Output of a DFT surrogate for possibly hypothetical materials (not simulated directly):

| formula | symmetry | case | method | remark | result |
|---|---|---|---|---|---|
| NiAl(110)–pseudobrookite-type Ta$_3$N$_5$(110) interface | - | - | ML-r2SCAN+rVV10 with HSE06 band edges | - | electron barrier height 0.38 eV |
| Pd$_2$MoCoZr$_2$Ba$_2$O$_{12}$ | I$\bar{4}$, No. 82 | - | ML-HSE06 hybrid DFT | - | electronic dielectric constant 5.69 |
| Be$_2$La$_2$CN$_4$ | Pnma, No. 62 | - | ML-GW (G0W0 from r2SCAN) | - | predicted energy band gap 2.21 eV |
| W$_3$Ta/Al$_2$O$_3$ | - | - | ML-r2SCAN meta-GGA | a learned potential made the glass | work of separation with slabs frozen at the interface geometry 2.74 J m-2 |
| 67.5SrO-20.5Al$_2$O$_3$-12SiO$_2$ glass (mol%) | - | - | an ML model of a learned potential | - | mass density (ρ) 3.80 g/cm^3 |
| Ge$_{30}$Sb$_7$Se$_{63}$ glass | - | - | an ML model of a learned potential | - | mass density (ρ) 4.32 g/cm^3 |
| LiHg$_2$AlS$_4$ (lithium mercury aluminum sulfide) | I$\bar{4}$, No. 82 | zinc interstitial | an ML model of the study of a defect (r2SCAN, against HSE06's band edges) | further charges may be stable | formation energy of the defect with the Fermi level at mid-gap, under growth conditions that favour it 1.10 eV |
| ML Sb$_2$Te$_3$ contacted by NbC(100) | - | - | ML-r2SCAN+rVV10 with HSE06 band edges | this method failed a lab check | electron barrier height -0.37 eV |
| Cu$_2$Fe$_3$Sc$_4$AsO$_{14}$ | P2$_1$/c, No. 14 | at T = 300 K | ML-r2SCAN+U | - | lattice thermal conductivity without isotope scattering 4.4 W/m-K |
| AgOs$_2$NbTe$_4$ (silver osmium niobium telluride) | P$\bar{4}$2m, No. 111 | at T = 300 K | ML-r2SCAN+rVV10 | - | lattice thermal conductivity without isotope scattering 4.1 W/m-K |
| β-Al$_{1.25}$In$_{0.5}$Ga$_{0.25}$O$_3$/β-ScIn$_{0.25}$Ga$_{0.75}$O$_3$ heterojunction grown on β-Al$_{0.5}$Ga$_{1.5}$O$_3$(001) | - | - | an ML model of a dielectric-dependent hybrid + spin-orbit coupling | this method failed a lab check | E$_v$(first layer) - E$_v$(second layer) -0.08 eV |
| MgO (magnesium oxide) | - | (100) facet, from the bulk band edges | ML-HSE06 hybrid DFT | - | ionization potential (IP) 6.08 eV |